Machine-learning estimates, not calculations

Formula & Theory & Remark & Work of separation [J/m²] \\
\hline
Pnma SrRuO3(100) on Cmcm YGe(001) & ML-estimated r²SCAN+rVV10 & - & 2.31 \\
tetragonal TaNi$_{2}$(110) deposited on orthorhombic ZrGe$_{2}$(010) & ML-estimated r²SCAN+rVV10 & - & 3.71 \\
orthorhombic BaPd(010) deposited on tetragonal Pt$_{3}$Ge(211) & ML-estimated r²SCAN+rVV10 & - & 2.42 \\
R-3m KLaO2(0001) on Fm-3m CeO2(111) & ML-estimated r²SCAN+rVV10 & - & 0.43 \\
cubic LaPt$_{2}$(100) deposited on cubic Cu$_{3}$TaS$_{4}$(100) & ML-estimated r²SCAN+rVV10 & this method failed a lab check: work of separation & 1.88 \\
orthorhombic Ti$_{9}$Se$_{2}$(010) deposited on tetragonal Nb$_{5}$Si$_{3}$(100) & ML-estimated r²SCAN+rVV10 & - & 2.83 \\
tetragonal Hf$_{2}$Si(211) deposited on tetragonal Co$_{2}$B(110) & ML-estimated r²SCAN+rVV10 & - & 4.74 \\
hexagonal MoN(11$\bar{2}$0) deposited on tetragonal TaO$_{2}$(101) & ML-estimated r²SCAN+rVV10 & - & 3.5 \\
rock salt-type NbN(001) with a Rh(001) overlayer & ML-estimated r²SCAN+rVV10 & this method has passed no lab check, and failed one on pairs that react & 3.67 \\
AgMg(110) on BaO-ended BaTiO3(001) (cubic perovskite structure) & ML-estimated r²SCAN+rVV10 & this method failed a lab check: a work of adhesion's change between two substrates & 0.57 \\
Fm-3m Cs2GeF6(111) on I41/amd LuVO4(100) & ML-estimated r²SCAN+rVV10 & - & 0.23 \\
C2/m Pt3Si(110) on Cmcm CaAg(010) & ML-estimated r²SCAN+rVV10 & - & 2.71 \\
cubic Si(100) deposited on cubic KTaO$_{3}$(110) & ML-estimated r²SCAN+rVV10 & - & 1.71 \\
fluorite-type SrF$_{2}$(111) with an In(101) overlayer & ML-estimated r²SCAN+rVV10 & this method failed a lab check: a work of adhesion's change between two substrates & 0.27 \\
lithiophosphate-type Li$_{3}$PO$_{4}$(010) with a Ca(111) overlayer & ML-estimated r²SCAN+rVV10 & this method failed a lab check: a work of adhesion's change between two substrates & 0.59 \\
orthorhombic TaIrTe$_{4}$(001) deposited on orthorhombic Ag$_{3}$PS$_{4}$(010) & ML-estimated r²SCAN+rVV10 & this method failed a lab check: work of separation & 0.39 \\